Estimated by a model fitted to DFT

monoclinic HfO2, Sn at a site normally held by Hf immediately neighbouring one Mn atom in place of a host Hf atom by surrogate HSE06 (remark: shallow levels aren't counted) → +1/0 level, VBM-referenced 1.12 eV
beta-Si3N4, nearest-neighbor pair of zirconium in place of one silicon atom and a calcium atom occupying a silicon site by estimated HSE06 (remark: shallow levels aren't counted) → ε(0/-1) referenced to the valence band edge 1.46 eV